According to ML-RPBE, a (001)-oriented surface of SnNb2O5 [No. 2] has an adsorption energy of Cl by RPBE of -0.62 eV.
At the ML-r2SCAN level, Hf6NbN8 [No. 225] shows a formation energy of -1.80 eV/atom.